Machine-learning estimates for known or invented materials (not calculations):

crystal; symmetry; case; functional; remark; result
Ba2SrTe3; Immm; Te vacancy (VTe); ML-r²SCAN with HSE06 band edges; further charges may be stable; acceptor ionization energy (-/0) 2.72 eV
film of HfRh3 on aluminum nitride (10-10); -; -; ML-r²SCAN with HSE06 band edges; this method failed a lab check; barrier height ΦBn 2.95 eV
RbIn9As8Te2; P4_2/mmc; interstitial As (As_i); ML-DFT-HSE06; further charges may be stable; acceptor ionization energy (-/0) 0.47 eV
interface of AgTaxNb1−xO3 (x = 0.25) with InLuO3 on a (001) KTaO3 substrate; -; -; an ML model of a dielectric-dependent hybrid with spin–orbit coupling; this method failed a lab check; valence-band edge of AgTa0.25Nb0.75O3 above that of InLuO3 0.27 eV
amorphous (SiO2)0.69(La2O3)0.179(MgO)0.119(K2O)0.012; -; -; ML-r²SCAN+rVV10; a learned potential made the glass; mass per unit volume 3.88 g/cm^3
MgAuAl2; Cmcm; Al–Mg exchange defect, charge: 0; ML-DFT-r2SCAN; -; formation energy of a close antisite pair 0.94 eV
amorphous (SiO2)0.57(Al2O3)0.266(TiO2)0.165; -; -; ML-DFT-r2SCAN; a learned potential made the glass; E_form -3.01 eV per atom
Na2TcPb; F-43m; (210) face; ML-DFT-r2SCAN; -; E_surf 0.41 J/m^2
Ca6Sc8As2O21; P-1; -; ML-DFT-r2SCAN; -; shear modulus 67 GPa
amorphous Ge45Si8Sb14S33 (at.%); -; -; ML-DFT-r2SCAN; a learned potential made the glass; static relative permittivity 19.3
MnNi7Au3O12; Cmcm; (111) surface; ML-RPBE; -; ΔE_S (RPBE) -0.14 eV
K2Be3As3P10; Pbca; -; ML-r²SCAN+rVV10; -; shear modulus 22.9 GPa
LiZn5Ti12O30; Amm2; (001) face; ML-DFT-r2SCAN; -; work function φ 6.44 eV
MnGaO4; I4_1md; -; ML-r²SCAN+U; -; predicted band gap 0.00 eV
I4/mmm Na2HgO2(001) on a Fm-3m cesium hexachloroplatinate (111) substrate; -; -; ML-r²SCAN+rVV10; this method failed a lab check; work of interfacial separation 0.27 J/m^2
Pt5Ga3 on 6H-SiC(0001); -; -; ML-DFT-r2SCAN; -; interface energy per unit area 0.77 J/m^2